Provenance: each value below was estimated by a machine-learned model emulating the named method, and none was calculated or measured. Some random noise has been added.

For Ag(111) bonded to WB(112) with 2.6e14 atoms/cm² of Cl in between (remark: this method has passed no lab check, and failed one on pairs that react), the relaxed work of adhesion at the surrogate r²SCAN+rVV10 level of theory is 1.3 J/m².
Using surrogate r²SCAN, we find that the solute segregation energy (energy with the dopant at its preferred interface site less that with it in the semiconductor) for the Hf0.5Zr0.5O1.45N0.36/Si(001) heterointerface hosting a single Sb atom replacing Si (remark: an idealized interface; a learned potential made the glass) is about -0.78 eV.
Result for a defect pair of a Ta interstitial and Ge incorporated on the Zr sublattice (Ta$_{i}$–Ge$_{Zr}$) in monoclinic ordered Hf$_{0.5}$Zr$_{0.5}$O$_{2}$ (Pc, #7, an ordered alloy), surrogate HSE level, binding energy of the complex for neutral defects (positive if bound): 3.6 eV.
The short answer is that the surrogate r²SCAN+rVV10 relaxed adhesion energy (work per area to split the interface, minimized over which surface keeps the impurity) for the W(110)/LaAlO3(10-14) boundary decorated with H impurities at 9.9e14 cm⁻² (remark: this method failed a lab check: a work of adhesion's change between two substrates) is 1.3 J/m².
When the SiO1.22N0.52/Si(001) interface with interstitial Pd (remark: an idealized interface; a learned potential made the glass) is treated with surrogate r²SCAN, the segregation energy (minimum dopant energy over interface sites minus its energy within the semiconductor) is about -0.1 eV.
Method: surrogate r²SCAN; property: segregation energy (minimum dopant energy over interface sites minus its energy within the semiconductor); structure: the Na_i defect at the interface of Si(001) with an overlayer of Sr (remark: an idealized interface); value: -0.9 eV.
Question: For Bi at a site normally held by W and C at a site normally held by W in adjacent positions in the WS2 monolayer lattice, what is the binding energy (neutral pair relative to its separate neutral parts, positive if bound) in surrogate HSE? Answer: about 1.6 eV.
Surrogate r²SCAN puts the relaxed separation work for the Ru(0001)-on-OsO2(110) interface carrying F at a dose of 8.3e14 cm^-2 (remark: not checked against measurements) at 1.1 J/m².
The short answer is that the surrogate HSE binding energy (positive if they attract) (between neutral defects) for the Pt_Si–N_i center in silicon-I is 1.14 eV.
As for interstitial Mn next to interstitial Pd in 2H-WSe2 (P63/mmc), the Eb (isolated defects minus complex) for neutral defects with surrogate HSE comes out at 0.2 eV.
